Estimates, from a fitted model

Columns: ML-estimated refractive index; ML-estimated average atomic volume [Å³]; ML-estimated static dielectric constant ε(0); ML-estimated Debye temperature [kelvin]
Ba6La2Ti4O17, 2.08 15.80 44.4 375
KHC2O2, 1.58 12.95 4.57 295
SrI2O7N2, 1.82 16.45 7.2 205
H2N0.06NaO8P1.94Sc (Cc), 1.59 11.41 7.4 506
SmS3SeCl, 2.33 25.2 9.7 207
FeAg3Pb2F10, 1.76 15.01 16.3 195
Cs2Zn2S3O12, 1.57 16.10 6.3 272
KMgIn3S6, 2.30 24.2 11.5 234